All values below are estimates from a machine-learned model of what the named method would give, not calculations or measurements. Some random noise has been added.

ML-estimated r²SCAN puts the relaxed separation work (lower of the values for leaving the impurity on the film or on the substrate) for TiAl (101) bonded to baddeleyite-type HfO₂ (111) with 8.2e14 Mn atoms per square centimetre in between (remark: not checked against measurements) at 1.5 J m⁻².
In the case of interstitial Ag at the boundary between Si (001) and a film of CaGe (remark: an idealized interface), the interfacial dopant segregation energy from ML-estimated r²SCAN is -1.74 eV.
Applied to a dopant-vacancy complex of composition Se2V in diamond-cubic Ge (Fd-3m) after capturing an extra Mn atom between lattice sites, ML-estimated HSE06 gives the neutral-interstitial binding energy as about 2.66 eV.
This section concerns Rh (111) bonded to Pt-terminated PtCoO₂ (0001) with F at 12.5 atoms per nm² in between (remark: not checked against measurements), whose work of adhesion (energy per area to part the interface into relaxed surfaces, leaving the impurity where the energy is lower) in ML-estimated r²SCAN is 2.23 J m⁻².
Method: ML-estimated HSE06; property: association energy (neutral pair from neutral constituents, positive if bound); structure: the Co–Fe complex (Co$_\text{i}$–Fe$_\text{i}$) in ceria (cerium dioxide); value: 0.9 eV.
The interface segregation energy obtained with ML-estimated r²SCAN for the Fe interstitial in the interfacial region of Rh₂Si/Si (111) (remark: an idealized interface) is about -2.6 eV.
The solute segregation energy (energy with the dopant at its preferred interface site less that with it in the semiconductor) obtained with ML-estimated r²SCAN for the S-on-Si substitution located at the SiGe (110)/ZrGe boundary (remark: an idealized interface) is -2.3 eV.
The ML-estimated r²SCAN functional places the work of adhesion (energy per area to part the interface into relaxed surfaces, leaving the impurity where the energy is lower) for Nb (110) in contact with Ti-terminated Ti₂AlN (0001) across an interface containing an amount of B equivalent to 0.20 ML (remark: not checked against measurements) at 4.95 J m⁻².
Result for Ag (111) on NiGe (111) with 0.91 ML of F between them (remark: not checked against measurements), ML-estimated r²SCAN level, impurity-modified work of separation: about 0.8 J m⁻².
The ML-estimated r2SCAN+rVV10 film-substrate work of separation (including relaxation, with the impurity remaining on the surface where it is more stable) for the interface between Au (001) and HfSiO₄ (100) containing B impurities at 8.9e14 cm⁻² (remark: this method failed a lab check: a work of adhesion's change between two substrates) is 1.1 J m⁻².
What does ML-estimated r2SCAN+rVV10 give for the film-substrate work of separation (including relaxation, with the impurity remaining on the surface where it is more stable) of the W (110)/YAlO₃ (010) stack with 1.1e15 atoms/cm² of S between the layers (remark: this method failed a lab check: a work of adhesion's change between two substrates)? 0.7 J m⁻².
